At the ML-HSE level, tetragonal Br$_4$Cs$_2$I$_2$Th (I4/mmm) shows an estimated band gap of 4.64 eV.

According to ML-r²SCAN, Ta4NiGa (I422) has an estimated band gap of 0.00 eV.

At the ML-r2SCAN+rVV10 level, orthorhombic Ag$_2$SrTe$_2$ (Pnma) (calculated at 300 K) shows an isotopically pure lattice thermal conductivity of 0.37 W/(m K).

At the ML-r²SCAN level, Sc4Cr5WO24 (Cmm2) shows a mean electron effective mass of 3.3 electron masses.

According to ML-r2SCAN+rVV10, TlCr3V2S8 (Cm) has a mean electron effective mass of 5.3 electron masses.

At the ML-r²SCAN level, TiAl8C7 (R-3m) shows a bulk modulus of 177 GPa.

According to ML-r²SCAN, PbSb4Te4 (P-3m1) has a plasma frequency of 0.61 eV.

At the ML-r2SCAN+rVV10 level, amorphous SiAlON (36.67 at.% Si, 0.75 at.% Al, 38.8 at.% O and 23.78 at.% N) (remark: a learned potential made the glass) shows a Young's modulus of 136 GPa.

At the ML-r²SCAN level, cubic Te$_4$Y$_2$Zn (Fd$\bar{3}$m) shows an electronic permittivity by r2SCAN of 8.5.

According to ML-r2SCAN+rVV10 with HSE06 band edges, the Pt(100)/MoTe$_2$ monolayer junction (remark: this method failed a lab check) has an electron barrier of 0.82 eV.

At the ML-r2SCAN with HSE06's shift level, amorphous lanthanum bismuth oxide (La$_{0.52}$Bi$_{0.48}$O$_{1.5}$) (remark: a learned potential made the glass; this method failed a lab check) shows an estimated Tauc gap of 3.28 eV.

According to ML-r2SCAN+rVV10 on a learned potential's paths, Th$_{i}$ migration in tetragonal S$_4$SiTh (I4$_1$/a) (ion charge: 1, path: the easiest) has a migration barrier of 1.86 eV.

At the ML-HSE06+SOC level, an In$_{0.3125}$Al$_{0.6875}$As$_{0.5}$P$_{0.5}$/Si$_{1-x}$Sn$_x$ (x = 0.09375) heterostructure, pseudomorphic on GaAs(001) (remark: this method failed a lab check) shows a hole barrier from the first layer into the second of -0.57 eV.

At the ML-r2SCAN+rVV10 with HSE06 band edges level, R3m MoS2(0001) on P21/c TaON(100) shows a valence offset (film less substrate) of 1.94 eV.

According to ML-HSE, amorphous GeON (37.5 at.% Ge, 37.5 at.% O and 25 at.% N) (remark: a learned potential made the glass) has an estimated gap with tail states of 3.30 eV.

According to ML-r2SCAN with HSE06 band edges, β-Ga$_2$O$_3$(010) with a ZrZn overlayer (remark: this method failed a lab check) has an electron barrier of 0.15 eV.

At the ML-r²SCAN level, the (001) surface of ScZrRu2AgSi (Pmma) shows a work function of 3.85 eV.

According to ML-r²SCAN, Li2Ni3F8 (C2/m) has a shear modulus of 27.6 GPa.

At the ML-r2SCAN with HSE06 band edges level, ZnS(001) with a RhSb overlayer (remark: this method failed a lab check) shows an electron barrier of 1.76 eV.

According to ML-r²SCAN, tetragonal Ca$_2$LaZn$_3$ (P4/mmm) has an estimated band gap of 0.00 eV.

According to ML-r2SCAN+rVV10, amorphous magnesium titanium oxide (Mg$_{0.89}$Ti$_{0.11}$O$_{1.11}$) (remark: a learned potential made the glass) has a density of 3.05 g/cm³.

According to ML-r2SCAN+rVV10, double-layer Pb$_3$As$_2$Se$_6$ (remark: this method failed a lab check) has a work of separation of 0.333 J/m².

According to ML-r2SCAN+U, rhombohedral Ni$_2$O$_8$PbV$_2$ (R$\bar{3}$) has a mean electron effective mass of 6.3 electron masses.

At the ML-r2SCAN+rVV10 with HSE06 band edges level, Im-3m Ta(110) on Fm-3m CdF2(111) (remark: this method failed a lab check) shows an electron barrier of 0.24 eV.

At the ML-r²SCAN level, orthorhombic PbSe$_3$Zr (Pnma) (calculated at 300 K) shows an isotopically pure lattice thermal conductivity of 0.97 W/(m K).

According to ML-r2SCAN+rVV10, the TiO$_2$(112) (I4$_1$/amd)/Ta$_2$O$_5$(100) interface (remark: this method failed a lab check) has a work of separation of 1.98 J/m².

According to ML-r2SCAN with HSE06 band edges, Si(100) with a TiAl overlayer, with segregated Hf (remark: this method failed a lab check) has an electron barrier of 0.29 eV.

According to ML-r²SCAN, a dilute Sr solute in Ir (Fm-3m) has a heat of solution from its element of 3.53 eV.

At the ML-r2SCAN+U level, trigonal CrF$_6$InV (P312) shows a hole mass of 13.5 m_e.

At the ML-r2SCAN+U level, SiV12O30 (P1) shows a shear modulus of 41.6 GPa.

According to ML-r²SCAN, NiBeBi (P21/m) has a plasma frequency of 4.84 eV.

According to ML-r2SCAN+rVV10 with HSE06 band edges, a MgO(100)/Ag$_2$O(100) stack has a valence offset (film less substrate) of -0.78 eV.